Properties predicted by machine learning for known or invented materials

ML-HSE run on C12H22Au2Cl6F4P2 (C2/m, No. 12) finished: estimated band gap = 4.3 eV
ML-r²SCAN run on ScZn/gallium nitride (0001) metal-semiconductor junction finished: areal energy density of the interface = -0.4 J/m^2